Estimates, from a fitted model

# ML-estimated thermionic work function [electron-volts]; ML-estimated modulus of compression [GPa]
Cu2MgCr2F14 7.81 26.4
V5Se9 5.16 47.8
TlBi0.06Sb0.94Te2 [#166] 4.72 34.0
Ge0.98Au0.02 4.70 69
Fe2Zn2BaSe5 4.26 42.6
HgSe4V2 4.90 67
Sb0.02P0.98 4.42 25.1
P10S3 4.88 17.1
P0.97Te0.03 4.78 21.9
Zn2Hf2Si3 4.36 127
LiGa2AgSe3.75S0.25 5.03 48.1
Ni0.95Co0.05 5.06 191
Bi2Se2S 5.32 44.0
Pr0.5La0.5B5.87 2.63 175
La0.44Sr0.56B6 [#221] 2.57 168
Tb0.9Sm0.1B2 [#191] 3.00 158
CdRuSe3 4.85 84